ML estimates for known or invented materials (not calculations):

With ML-DFT-r2SCAN, we obtain for Fe54Mo41Ge5 metallic glass (remark: a learned potential made the glass; the modulus is about 15% above a fully relaxed glass's) a Young's modulus E of 152 GPa. Calculations on ZrO(CO3) (space group P21/m, #11) with ML-r²SCAN+rVV10 yield a formation enthalpy of -2.6 eV/atom. Calculations on a (10-10) slab of CrIn2 intermetallic (space group P6222, #180) with ML-DFT-r2SCAN yield a work function Φ of 4.1 eV. Calculations on Cs5Nb2S4Br9 (space group Immm, #71) with ML-r²SCAN and r²SCAN+rVV10 yield an electronic part of the relative permittivity (ε_el) of 3.5. With ML-DFT-r2SCAN, we obtain for a (011) slab of platinum aluminum silicide Pt2AlSi (space group Cmcm, #63) a surface energy of 1.4 J m⁻². With ML-DFT-HSE06, we obtain for the (210) surface of TeSe3O12 (space group P2/m) (from the bulk band edges) an ionization potential of 10.1 eV. With ML-DD-RSH-CAM, we obtain for N on Se's site in Cu2BeSiSe4 (space group I-42m) (remark: further charges may be stable) an acceptor level (0/−1) above E_v of 0.4 eV. With ML-DFT-r2SCAN, we obtain for one silicon and one magnesium atom with their lattice sites swapped in Tl2MgSiO4 (space group Pc, #7) (charge: 0) a formation energy of a close antisite pair of 1.8 eV.